Machine-learning estimates, not calculations

Task: estimate the estimated r2SCAN+rVV10 result for P-31m SrSb2O6(10-11) on R-3m KErS2(0001).
Answer: work of separation 0.44 J m-2

Task: estimate the estimated r2SCAN+rVV10 result for Immm Sr2PdO3(001) on Pnma MoO3(100).
Answer: work of separation 0.86 J m-2

Task: estimate the estimated r2SCAN+rVV10 result for cubic PdCu3(100) on tetragonal Ca4As2O(001) (remark: this method failed a lab check: work of separation).
Answer: work of separation 1.58 J m-2

Task: estimate the estimated r2SCAN+rVV10 result for hexagonal Pd2Ge(10-10) on orthorhombic antiperovskite Sr3SiO(001) (remark: this method failed a lab check: work of separation).
Answer: work of separation 1.78 J m-2

Task: estimate the estimated r2SCAN+rVV10 result for cubic ScAl3(110) on hexagonal NiAs(10-10).
Answer: work of separation 2.41 J m-2

Q: What does estimated r2SCAN+rVV10 give for rhombohedral PdCoO2(01-12) on rhombohedral Sb2TeSe2(0001) (remark: this method failed a lab check: work of separation)?
A: The work of separation is 0.54 J m-2.

Task: estimate the estimated r2SCAN+rVV10 result for a film of Mo(110) on AlN(10−10) (remark: this method failed its lab check).
Answer: work of separation 3.13 J m-2

Q: What does estimated r2SCAN+rVV10 give for Fm-3m Co(110) on Pnma TiSi(001)?
A: The work of separation is 3.36 J m-2.

Q: What does estimated r2SCAN+rVV10 give for a film of Ir(111) on Ti-terminated CaTiO3(010) (remark: this method failed a lab check: a work of adhesion's change between two substrates)?
A: The work of separation is 1.49 J m-2.

Task: estimate the estimated r2SCAN+rVV10 result for P42/mnm RuO2(110) on P-3m1 BaMg2As2(0001) (remark: this method failed a lab check: work of separation).
Answer: work of separation 1.77 J m-2

Q: What does estimated r2SCAN+rVV10 give for L12 CuAu3(100) on spinel ZnCr2O4(100) (remark: this method failed a lab check: work of separation)?
A: The work of separation is 1.98 J m-2.

Task: estimate the estimated r2SCAN+rVV10 result for tetragonal TiAlN2(001) [rock salt (100)] on cubic TiW(110) [bcc (110)].
Answer: work of separation 3.32 J m-2